Machine-learning estimates, not calculations

Task: estimate the estimated r²SCAN+rVV10 result for Pm-3m LaCd(100) on Pnma SrNbO3(010).
Answer: work of separation 3.06 J/m^2

Q: What does estimated r²SCAN+rVV10 give for the trigonal Sc2C(0001)/rhombohedral Ti8C5(0001) interface?
A: The work of separation is 3.57 J/m^2.

Q: What does estimated r²SCAN+rVV10 give for Pt(111) on MoN(10−11) (δ-MoN structure) (remark: this method has passed no lab check, and failed one on pairs that react)?
A: The work of separation is 3.68 J/m^2.

Task: estimate the estimated r²SCAN+rVV10 result for the rhombohedral Y2C(0001)/fcc Ag(111) interface.
Answer: work of separation 2.5 J/m^2

Task: estimate the estimated r²SCAN+rVV10 result for Ama2 Sr2GeSe4(010) on F-43m SiC(110).
Answer: work of separation 0.91 J/m^2

Task: estimate the estimated r²SCAN+rVV10 result for the cubic TiC(100)/cubic TaC(100) interface.
Answer: work of separation 4.47 J/m^2

Task: estimate the estimated r²SCAN+rVV10 result for Cd(0001) on top of TaN-terminated ε-TaN-type TaN(11−21) (remark: this method has passed no lab check, and failed one on pairs that react).
Answer: work of separation 1.71 J/m^2

Task: estimate the estimated r²SCAN+rVV10 result for P4/mbm V3B2(100) on R-3 La4Ti3O12(01-12) (remark: this method failed a lab check: work of separation).
Answer: work of separation 2.37 J/m^2

Task: estimate the estimated r²SCAN+rVV10 result for the hexagonal Nb2GaC(0001)/fcc Al(110) interface.
Answer: work of separation 3.7 J/m^2

Task: estimate the estimated r²SCAN+rVV10 result for Im-3 CoSb3(110) on F-43m YNiSb(110).
Answer: work of separation 2.12 J/m^2

Task: estimate the estimated r²SCAN+rVV10 result for Fm-3m Rb2O(111) on F-43m GaAs(100).
Answer: work of separation 0.51 J/m^2

Task: estimate the estimated r²SCAN+rVV10 result for the trigonal HfTe2(0001)/cubic RuSi(100) interface (remark: this method failed a lab check: work of separation).
Answer: work of separation 0.95 J/m^2

Task: estimate the estimated r²SCAN+rVV10 result for the orthorhombic CaBr2(100)/tetragonal BaHI(001) interface.
Answer: work of separation 0.2 J/m^2

Task: estimate the estimated r²SCAN+rVV10 result for Fm-3m CeO2(111) on Fd-3m Si(100).
Answer: work of separation 1.82 J/m^2

Q: What does estimated r²SCAN+rVV10 give for the hcp Os(0001)/hexagonal La(0001) interface?
A: The work of separation is 3.72 J/m^2.

Task: estimate the estimated r²SCAN+rVV10 result for the Heusler Co2FeSi(110)/cubic Cu3NbS4(110) interface (remark: this method failed a lab check: work of separation).
Answer: work of separation 1.45 J/m^2

Task: estimate the estimated r²SCAN+rVV10 result for Pm-3m BaSnO3(100) on P63/mmc SrCuAs(10-10).
Answer: work of separation 1.61 J/m^2

Q: What does estimated r²SCAN+rVV10 give for the kesterite Cu2ZnSnS4(001)/cubic Cu3TaSe4(100) interface?
A: The work of separation is 1.14 J/m^2.

Q: What does estimated r²SCAN+rVV10 give for Fm-3m Ir2P(110) on P63/mmc Hf(10-11)?
A: The work of separation is 4.92 J/m^2.

Task: estimate the estimated r²SCAN+rVV10 result for the trigonal Ge2As2Te5(0001)/hexagonal CaAgP(10-10) interface.
Answer: work of separation 0.94 J/m^2

Q: What does estimated r²SCAN+rVV10 give for P6/mmm TaB2(0001) on Fm-3m VN(100)?
A: The work of separation is 3.41 J/m^2.

Q: What does estimated r²SCAN+rVV10 give for the cubic V3Sb(100)/orthorhombic Ca2Ge(001) interface (remark: this method failed a lab check: work of separation)?
A: The work of separation is 1.82 J/m^2.

Q: What does estimated r²SCAN+rVV10 give for Fm-3m LaBi(100) on Fm-3m Co2FeSi(111)?
A: The work of separation is 2.3 J/m^2.

Q: What does estimated r²SCAN+rVV10 give for Fm-3m Ag(111) on Fm-3m Mg2Ge(111) (remark: this method failed a lab check: work of separation)?
A: The work of separation is 1.24 J/m^2.